## Ca3NiP4 (Immm)
ML-r2SCAN+rVV10 results
remark: without LO-TO splitting
maximum zone-center phonon frequency (no LO-TO splitting): 443 1/cm